Predictions of a model fitted to DFT for possibly hypothetical materials

SnHf4C3 (space group P63/mmc, hexagonal) | ML-DFT (r2SCAN) | cohesion energy calculated with SO coupling: 7.2 eV/atom
CsYSnCl6 (space group P312, trigonal) | ML-r2SCAN+rVV10 | cohesion energy calculated with SO coupling: 3.9 eV/atom
Ca3Ta4O12F2 (space group R-3m) | ML-DFT (r2SCAN) | cohesion energy calculated with SO coupling: 6.8 eV/atom
Nb3Si2Mo (space group Imma, orthorhombic) | ML-DFT (r2SCAN) | cohesion energy calculated with SO coupling: 6.2 eV/atom
Ba6LaScPd2 (space group P4/nmm, tetragonal) | ML-r2SCAN+rVV10 | cohesion energy calculated with SO coupling: 3.2 eV/atom
La5VS4 (space group I4/mmm, tetragonal) | ML-r2SCAN+rVV10 | cohesion energy calculated with SO coupling: 5.7 eV/atom
SrY2Zn4Si3Ni2 (space group R3, rhombohedral) | ML-DFT (r2SCAN) | cohesion energy calculated with SO coupling: 3.7 eV/atom
HgAl2Te4 (space group I-4) | ML-r2SCAN+rVV10 | cohesion energy calculated with SO coupling: 2.9 eV/atom
TiMnOsAl (space group F-43m, cubic) | ML-r2SCAN+rVV10 | cohesion energy calculated with SO coupling: 5.5 eV/atom
Fe6Ni6SbPt3 (space group Cmmm, orthorhombic) | ML-DFT (r2SCAN) | cohesion energy calculated with SO coupling: 4.7 eV/atom
Sc8Zn7Co14Ge2Pd (space group P4mm) | ML-DFT (r2SCAN) | cohesion energy calculated with SO coupling: 4.0 eV/atom
Zr2TaNi3 (space group Immm, orthorhombic) | ML-DFT (r2SCAN) | cohesion energy calculated with SO coupling: 5.8 eV/atom
KBaGeH3F10 (space group R3) | ML-DFT (r2SCAN) | cohesion energy calculated with SO coupling: 4.1 eV/atom
Ni5Ir (space group C2/m, monoclinic) | ML-DFT (r2SCAN) | cohesion energy calculated with SO coupling: 4.8 eV/atom
HfTi3P4 (space group Pmm2, orthorhombic) | ML-DFT (r2SCAN) | cohesion energy calculated with SO coupling: 5.6 eV/atom
Ir2Ga (space group Pnma, orthorhombic) | ML-DFT (r2SCAN) | cohesion energy calculated with SO coupling: 5.4 eV/atom